Estimated by a model fitted to DFT

crystal	symmetry	case	theory	migration barrier [eV]
fluorite-type calcium fluoride	-	Bi$_{i}$ migration, q = +1	ML-estimated DFT (r2SCAN)	1.17
zinc-blende indium phosphide	-	Ge$_{i}$ migration, q = 0	ML-estimated DFT (r2SCAN)	0.85
ordered ferroelectric Hf$_{0.5}$Zr$_{0.5}$O$_2$	-	Al$_{i}$ migration, q = +1	ML-estimated DFT (r2SCAN)	1.98
ZnTe	F-43m	Al migration by the interstitial mechanism, zinc-blende, charge +1	ML-estimated DFT (r2SCAN)	0.97
AlAs	F-43m	W migration by the interstitial mechanism, zinc-blende, charge +2	surrogate hybrid DFT (HSE06)	1.66
Ir	Fm-3m	Ge migration by the vacancy mechanism, fcc, on Ir's site, paired with a vacancy of Ir	ML-estimated DFT (r2SCAN)	2.12
rock-salt magnesium oxide	-	Na$_{i}$ migration, q = +1	ML-predicted hybrid DFT (HSE06)	1.16
θ-alumina	-	Mn$_{i}$ migration, q = +3	surrogate DFT (r2SCAN)	0.9
β-silicon nitride	-	oxygen–vacancy pair moving on the nitrogen sublattice, q = 0	ML-predicted hybrid DFT (HSE06)	5.34
fluorite-type cobalt disilicide	-	aluminum–vacancy pair moving on the silicon sublattice	ML-DFT (r2SCAN)	1.96
tetragonal zirconia	-	zinc–vacancy pair moving on the zirconium sublattice, q = -6	estimated DFT (r2SCAN)	2.45
wurtzite beryllium oxide	-	chlorine–vacancy pair moving on the oxygen sublattice, q = +3	ML-predicted hybrid DFT (HSE06)	2.63
hexagonal lanthanum oxide	-	silicon–vacancy pair moving on the oxygen sublattice, q = 0	surrogate DFT (r2SCAN)	2.27
cuprite cuprous oxide	-	As$_{i}$ migration, q = -1	ML-predicted DFT (r2SCAN)	0.64
CdTe	F-43m	W migration by the vacancy mechanism, zinc-blende, on Cd's site, paired with a vacancy of Cd, charge +2	ML-estimated DFT (r2SCAN)	1.74
GeO2	P3121	Mo migration by the interstitial mechanism, α-quartz, charge +3	ML-predicted hybrid DFT (HSE06)	1.21